Machine-learning estimates, not calculations

With estimated HSE06, we obtain for substitutional Ba on the Zr sublattice paired with substitutional Sc on the Hf sublattice in HfZrO4 [Pc] (an ordered alloy) a pair binding energy at total charge -1 of 0.49 eV. Calculations on Be on Si's site next to Sn on Si's site in 4H-SiC with surrogate HSE06 yield a defect-pair binding energy for Be_Si(-1) + Sn_Si(0) → Be_Si–Sn_Si(-1) of 0.13 eV. Calculations on Mg on Hf's site next to interstitial Co in o-HfO2 [Pca21] with ML-estimated HSE06 yield a binding energy of the neutral pair of 6.51 eV. With ML-predicted HSE06, we obtain for the Na_In-Sn_In pair in bixbyite In2O3 [Ia-3] a reaction energy gain for Na_In(-1) + Sn_In(+1) → Na_In–Sn_In(0) of 0.61 eV. Calculations on the Ag_Si-Cu_i pair in diamond cubic Si with ML-predicted HSE06 yield a binding energy for E_F pinned at mid-gap of 0.77 eV. Calculations on C on the Zr sublattice and Al substituting for Zr side by side in monoclinic ZrO2 [P21/c] with surrogate HSE06 yield a reaction energy gain for Al_Zr(-1) + C_Zr(-2) → Al_Zr–C_Zr(-3) of 0.27 eV. With surrogate HSE06, we obtain for a Cu_i interstitial beside a Mn atom occupying a Sn site in litharge-type SnO a binding energy (positive if they attract) (Mn_Sn(-1) + Cu_i(+1) → Mn_Sn–Cu_i(0)) of 0.64 eV. With surrogate HSE06, we obtain for a nitrogen interstitial beside a chromium interstitial in wurtzite AlN [P63mc] a binding energy for Cr_i(0) + N_i(-1) → Cr_i–N_i(-1) of 1.53 eV. With surrogate hybrid DFT (HSE06), we obtain for F on As's site next to interstitial vanadium (V, which isn't a vacancy) in CuAu-I ordered InGaAs2 [P-4m2] (an ordered alloy) an E_bind for F(As)⁺¹ + vanadium(i)⁺¹ ⇌ (F(As)-vanadium(i))⁺² (isolated defects minus complex) of 0.62 eV. With ML-HSE06, we obtain for Ga on Ge's site next to Te on Ge's site in Ge-I a binding energy (positive if they attract) (Ga_Ge(-1) + Te_Ge(+2) → Ga_Ge–Te_Ge(+1)) of 0.83 eV. Calculations on the Ge_Ga-Be_i complex in α-GaN with ML-estimated HSE06 yield a binding energy (positive if they attract) (Ge_Ga(+1) + Be_i(+2) + 2 e⁻ → Ge_Ga–Be_i(+1)) of 0 eV. Calculations on the V_O-Cr_i complex in tetragonal GeO2 with estimated HSE06 yield an energy released by the reaction v_O(0) + Cr_i(+2) → v_O–Cr_i(+2) of 1.62 eV.